(112)-oriented ordered In0.5Ga1.5PSe surface (space group #115), from the bulk band edges by ML-r2SCAN => E_vac − E_VBM 5.14 eV
AgSn2Se4 (space group I-4) by ML-r²SCAN+rVV10 => estimated E_gap 0.00 eV
MoSi2P4 (space group R3m), (11-20) surface, from the bulk band edges by ML-r²SCAN+rVV10 => E_vac − E_VBM 5.13 eV
Pb2Co (space group #140) by ML-r2SCAN => bulk modulus 66 GPa